## ZrPtCo2 (space group #225)
ML-r2SCAN results
formation energy: -0.41 eV per atom

## Cs3La3Mo2W4O21 (space group Cc)
ML-r2SCAN+U results
mean electron effective mass: 5.5 electron masses

## Au3NbTe4 (space group #215), Ir at the Te position
ML-r2SCAN+rVV10 with HSE06 band edges results
remark: further charges may be stable
transition level above valence band (+1/0): 0.06 eV

## RhTe2/1L-MoS2
ML-r2SCAN+rVV10 with HSE06 band edges results
remark: this method failed a lab check
electron barrier: 0.81 eV

## La3Np6In2Ga12Ag4 (space group C2/m)
ML-r2SCAN results
plasma frequency: 1.80 eV

## monolayer ZrS2 on Bi(0001)
ML-r2SCAN+rVV10 with HSE06 band edges results
remark: this method failed a lab check
electron barrier: 0.25 eV

## S in the Co matrix (T = 900 K)
ML-r2SCAN results
free energy of segregation to grain boundaries: -1.01 eV

## CsK2Mn3Sn2O10 (space group #121)
ML-r2SCAN+U results
predicted band gap: 1.73 eV

## K(110) on MgF2(101)
ML-r2SCAN+rVV10 with HSE06 band edges results
electron barrier: 1.30 eV

## Fe(110) on polar orthorhombic hafnia-structured ZrO2(110)
ML-r2SCAN+rVV10 with HSE06 band edges results
electron barrier: 1.83 eV

## Mn3RhS6 (space group #148)
ML-r2SCAN+rVV10 results
bulk modulus: 67 GPa

## TaV2–ZnO(000-1) interface
ML-r2SCAN with HSE06 band edges results
remark: this method failed a lab check
electron barrier: 0.18 eV

## MgMnIO6 (space group #1)
ML-HSE06 results
electronic permittivity: 3.89

## (1 1 1)-oriented Ti3Ir8Zn surface (space group #123)
ML-r2SCAN results
work function: 4.62 eV

## (0 1 1)-oriented CsSr(N3)3 surface (space group #15), from the bulk band edges
ML-HSE06 results
ionization potential: 6.56 eV

## TeW6SO24 (space group #58)
ML-r2SCAN results
shear modulus: 78 GPa